Output of a DFT surrogate for materials that may not exist

When K2HfSe4 (I-42d) (at 300 K) is calculated with ML-r2SCAN+rVV10, the phonon thermal conductivity of the isotopically pure crystal is 0.48 W/m·K.
When Ba₂RhTaO₆ (P6₃/mmc) (at 300 kelvin) is calculated with ML-r2SCAN meta-GGA, the phonon thermal conductivity of the isotopically pure crystal is 5.3 W/m·K.